Estimates, from a fitted model

For each compound: ML-estimated forbidden gap [electronvolts]; ML-estimated atomic volume [Å³]; ML-estimated bulk modulus B [GPa]; ML-estimated thermal conductivity [W/(m K)]
Tb1.84Sc2.16S6 1.98 20.9 80 1.53
Ga<sub>1.95</sub>Cu<sub>0.1</sub>S<sub>2.9</sub> 2.67 21.4 49 2.76
TiTe(SeO4)2 3.34 13.97 37 1.24
CuGe0.99Si0.01SbSe 0.75 24.0 64 3.21
Cr2Hg3Bi2Se2Cl14 2.03 26.1 25 0.449
RbAlSe2O6 5.39 15.02 37 1.85
Cs<sub>2</sub>KFeF<sub>6</sub> 4.03 18.56 37 1.38
Ag<sub>2</sub>S<sub>4</sub>GeHg 1.82 22.7 55 0.51
Zn<sub>1.007</sub>S<sub>0.945</sub>Sb<sub>0.0441</sub>Bi<sub>0.0049</sub> 3.00 20.2 74 8.1
GaAs<sub>0.35</sub>P<sub>0.65</sub> 2.07 21.1 80 25.6
KHSe 3.71 25.5 14 2.05
Er<sub>2</sub>TeO<sub>2</sub> 2.10 18.74 90 4.07
CdBi<sub>9</sub>I<sub>4</sub>Br<sub>9</sub>S<sub>8</sub> 1.71 29.5 23 0.489
BiOCl<sub>0.61</sub>I<sub>0.39</sub> 2.04 21.1 46 0.89
Cmcm RbCuZrSe<sub>0.2</sub>S<sub>2.8</sub> 1.36 22.4 44 0.96
InP<sub>0.37</sub>Sb<sub>0.63</sub> 0.37 30.7 56 5.5
BaBi<sub>2</sub>O<sub>4</sub> 3.00 19.15 26 1.63
Ca3BPO3 3.20 16.35 67 4.27
Sr<sub>2</sub>GdGa<sub>2</sub>Ge<sub>2</sub>H<sub>5</sub> 1.10 16.30 50 1.76
Ca<sub>2</sub>PrSbO<sub>6</sub> 3.99 13.61 140 2.46
EuYW<sub>1.85</sub>Mo<sub>0.15</sub>O<sub>9</sub> 3.65 13.25 120 3.14
Sr<sub>3</sub>Bi<sub>1.06</sub>N<sub>0.485</sub>I<sub>0.485</sub>O<sub>0.05</sub> 0.95 33.0 36 0.65
Ge0.55Sn0.45O2 4.02 10.56 220 35.1
Dy(CuS)<sub>3</sub> 1.66 17.67 78 1.12